Estimated by a model fitted to DFT

Fm-3m Co2MnSi(111) on Cmcm NiB(110) | estimated r2SCAN+rVV10 | work of separation 4.09 J/m^2
ScSi(111) covered by ZrC(100) | estimated r2SCAN+rVV10 | work of separation 2.11 J/m^2
Cu(111) covered by Lu(10-10) | estimated r2SCAN+rVV10 | work of separation 3.34 J/m^2
MgB₂(10-11) covered by CuAl₂(211) | estimated r2SCAN+rVV10 | work of separation 2.28 J/m^2
SrGa₄O₇(100) covered by BeSiN₂(100) | estimated r2SCAN+rVV10 | work of separation 2.93 J/m^2
TiO2-terminated cubic perovskite-structured SrTiO₃(001)/Al(111) interface | estimated r2SCAN+rVV10 (remark: this method failed a lab check: a work of adhesion's change between two substrates) | work of separation 1.37 J/m^2
PtSi(100) covered by V₃B₄(001) | estimated r2SCAN+rVV10 | work of separation 4.08 J/m^2
TaRuSb(110) covered by RbHoSe₂(10-14) | estimated r2SCAN+rVV10 | work of separation 1.07 J/m^2
Na(111) covered by Ni₃C(01-12) | estimated r2SCAN+rVV10 | work of separation 1.68 J/m^2
LiI(110) covered by AgInSe₂(101) | estimated r2SCAN+rVV10 | work of separation 0.31 J/m^2
P63/mmc Hf(0001) on I4/mcm TiSb2(110) | estimated r2SCAN+rVV10 | work of separation 3.4 J/m^2
Pb(111) on Al2O3(11−20) (corundum structure) | estimated r2SCAN+rVV10 (remark: this method failed a lab check: a work of adhesion's change between two substrates) | work of separation 0.47 J/m^2